Machine-learning estimates, not calculations

1. ζ-Fe2N-type W2C (101)/α-W (110) junction: ML-r²SCAN+rVV10 work per unit area to separate the interface into two free surfaces 5.22 J/m2
2. B2 PrCd (110)/tetragonal TiGa3 (112) junction: ML-r²SCAN+rVV10 work per unit area to separate the interface into two free surfaces 2.18 J/m2
3. cubic HfN (100)/trigonal Sm2O2Se (01-11) junction: ML-r²SCAN+rVV10 (remark: this method failed a lab check: work of separation) work per unit area to separate the interface into two free surfaces 1.7 J/m2
4. post-perovskite CaPtO3 (010)/trigonal SrMg2N2 (0001) junction: ML-r²SCAN+rVV10 work per unit area to separate the interface into two free surfaces 1.5 J/m2
5. rhombohedral Bi2Te3 (0001)/cubic BaO (100) junction: ML-r²SCAN+rVV10 work per unit area to separate the interface into two free surfaces 0.34 J/m2
6. cubic Fe (110)/hexagonal NbN (10-10) junction: ML-r²SCAN+rVV10 work per unit area to separate the interface into two free surfaces 3.34 J/m2
7. body-centered cubic Nb (110)/cubic NbC (100) junction: ML-r²SCAN+rVV10 work per unit area to separate the interface into two free surfaces 4 J/m2
8. Im-3m Mo(100) on Fm-3m PbSe(100): ML-r²SCAN+rVV10 (remark: this method failed a lab check: work of separation) work per unit area to separate the interface into two free surfaces 2.62 J/m2
9. tetragonal MnPd (001)/orthorhombic IrSi (011) junction: ML-r²SCAN+rVV10 work per unit area to separate the interface into two free surfaces 3.48 J/m2
10. tetragonal Mo2B (211)/hexagonal Cd (0001) junction: ML-r²SCAN+rVV10 work per unit area to separate the interface into two free surfaces 2.14 J/m2
11. tetragonal V8N (100)/orthorhombic PtGe (101) junction: ML-r²SCAN+rVV10 work per unit area to separate the interface into two free surfaces 4.29 J/m2
12. cubic ScPt3 (100)/orthorhombic AgCuS (110) junction: ML-r²SCAN+rVV10 (remark: this method failed a lab check: work of separation) work per unit area to separate the interface into two free surfaces 2.3 J/m2
13. tetragonal Mo2N (101)/hexagonal Zr3Al3C5 (0001) junction: ML-r²SCAN+rVV10 work per unit area to separate the interface into two free surfaces 3.5 J/m2
14. R-3m KTbS2(10-14) on P-4m2 InGaP2(100) [zincblende (110)]: ML-r²SCAN+rVV10 work per unit area to separate the interface into two free surfaces 0.61 J/m2
15. trigonal SiTe2 (0001)/tetragonal CuMnAs (001) junction: ML-r²SCAN+rVV10 work per unit area to separate the interface into two free surfaces 1.64 J/m2
16. trigonal HfSe2 (0001)/CrVO4-type InVO4 (010) junction: ML-r²SCAN+rVV10 work per unit area to separate the interface into two free surfaces 0.24 J/m2
17. anti-ThCr2Si2-type Gd2BiO2 (101)/tetragonal Ti4O5 (100) junction: ML-r²SCAN+rVV10 work per unit area to separate the interface into two free surfaces 1.85 J/m2
18. orthorhombic V2C (010)/tetragonal MoO2 (101) junction: ML-r²SCAN+rVV10 work per unit area to separate the interface into two free surfaces 4.31 J/m2
19. face-centered cubic Ag (100)/AlB2-type YbSi2 (11-20) junction: ML-r²SCAN+rVV10 work per unit area to separate the interface into two free surfaces 1.64 J/m2
20. Fm-3m Pd(110) on P4/mmm PdHg(101): ML-r²SCAN+rVV10 work per unit area to separate the interface into two free surfaces 2.68 J/m2
21. hexagonal La (0001)/CaF2-type NiSi2 (111) junction: ML-r²SCAN+rVV10 work per unit area to separate the interface into two free surfaces 3.26 J/m2
22. Pm-3m SrTl(100) on Fm-3m NdTe(100): ML-r²SCAN+rVV10 work per unit area to separate the interface into two free surfaces 0.92 J/m2
23. L12 NbRh3 (100)/rhombohedral Ba3As2O8 (01-12) junction: ML-r²SCAN+rVV10 (remark: this method failed a lab check: work of separation) work per unit area to separate the interface into two free surfaces 1.09 J/m2
24. rutile-type RuO2 (101)/D8m V5Si3 (110) junction: ML-r²SCAN+rVV10 work per unit area to separate the interface into two free surfaces 4.75 J/m2